These calculated values have been blurred a little, so none is exact

crystal, space group, case, functional, remark, binding energy Eb (energy released on pairing) for neutral defects [eV]
diamond cubic Si, Fd-3m, Ga on Si's site next to interstitial H, approximate HSE06 hybrid DFT, -, 2
GaInO₄Zn, #10, "V_Zn–Li_Zn complex, an ordered alloy", approximate HSE06 hybrid DFT, the host may rearrange around Li_Zn–v_Zn(0); the host may rearrange around v_Zn(0), 1.67